Properties predicted by machine learning for real and hypothetical materials (not first-principles results):

## EuSrBi [C2/m]
ML-r2SCAN+rVV10, quasi-harmonic to first order results
mean linear thermal expansion coefficient at 300 K from r2SCAN: 16.4 ppm/°C

## Sc₄Mo₂O [I4/mmm]
ML-r2SCAN results
orientation-averaged linear expansion coefficient α(300 K): 8.6 ppm/°C

## Gd₅IrBi₂ [Pnma]
ML-r2SCAN, quasi-harmonic to first order results
mean linear thermal expansion coefficient at 300 K from r2SCAN: 12.0 ppm/°C

## Fe₂MnO₅(OH) [Pmn2₁]
ML-r2SCAN, quasi-harmonic to first order results
mean linear thermal expansion coefficient at 300 K from r2SCAN: 8.0 ppm/°C

## NaBiSiO₅ [P1̄]
ML-r2SCAN, quasi-harmonic to first order results
mean linear thermal expansion coefficient at 300 K from r2SCAN: 9.8 ppm/°C

## RuAl3 [P63/mmc]
ML-r2SCAN, quasi-harmonic to first order results
mean linear thermal expansion coefficient at 300 K from r2SCAN: 8.3 ppm/°C

## AgZn3 [Pnma]
ML-r2SCAN, quasi-harmonic to first order results
mean linear thermal expansion coefficient at 300 K from r2SCAN: 23.9 ppm/°C

## ScTi₄B₅ [Immm]
ML-r2SCAN, quasi-harmonic to first order results
mean linear thermal expansion coefficient at 300 K from r2SCAN: 6.2 ppm/°C

## Sc₂WFe₅B₂ [P4/mbm]
ML-r2SCAN, quasi-harmonic to first order results
mean linear thermal expansion coefficient at 300 K from r2SCAN: 8.8 ppm/°C

## Y₇BiP₅ [Cmcm]
ML-r2SCAN+rVV10 results
orientation-averaged linear expansion coefficient α(300 K): 9.5 ppm/°C

## Sc₃Al [Pm3̄m]
ML-r2SCAN, quasi-harmonic to first order results
mean linear thermal expansion coefficient at 300 K from r2SCAN: 10.6 ppm/°C

## Ca2Sc2O5 [P-1]
ML-r2SCAN, quasi-harmonic to first order results
mean linear thermal expansion coefficient at 300 K from r2SCAN: 9.8 ppm/°C

## YV₃CoO₁₀ [P3̄1m]
ML-r2SCAN+rVV10 results
orientation-averaged linear expansion coefficient α(300 K): 5.8 ppm/°C

## Cu₅ZnPt₂O₈ [Cmmm]
ML-r2SCAN results
orientation-averaged linear expansion coefficient α(300 K): 5.5 ppm/°C

## Ge3Rh12Pb [P63/mmc]
ML-r2SCAN results
orientation-averaged linear expansion coefficient α(300 K): 11.0 ppm/°C

## InGa₂AlAs₄ [Pmn2₁]
ML-r2SCAN, quasi-harmonic to first order results
mean linear thermal expansion coefficient at 300 K from r2SCAN: 6.1 ppm/°C

## CaMn₅FeGeP₂ [Fddd]
ML-r2SCAN, quasi-harmonic to first order results
mean linear thermal expansion coefficient at 300 K from r2SCAN: 14.8 ppm/°C

## Ga4AsN3 [P-43m]
ML-r2SCAN results
orientation-averaged linear expansion coefficient α(300 K): 4.9 ppm/°C

## ZrSiTe [P4/nmm]
ML-r2SCAN+rVV10 results
orientation-averaged linear expansion coefficient α(300 K): 11.8 ppm/°C

## Ca3Nb6SnGeO14 [P-3m1]
ML-r2SCAN results
orientation-averaged linear expansion coefficient α(300 K): 7.1 ppm/°C

## MnO₂ [Pnnm]
ML-r2SCAN, quasi-harmonic to first order results
mean linear thermal expansion coefficient at 300 K from r2SCAN: 5.2 ppm/°C

## Y4MnZn [P-1]
ML-r2SCAN, quasi-harmonic to first order results
mean linear thermal expansion coefficient at 300 K from r2SCAN: 12.1 ppm/°C

## BaBrF [C2/c]
ML-r2SCAN results
orientation-averaged linear expansion coefficient α(300 K): 22.0 ppm/°C

## Ca₂Au₂AsP [P6̄m2]
ML-r2SCAN, quasi-harmonic to first order results
mean linear thermal expansion coefficient at 300 K from r2SCAN: 16.1 ppm/°C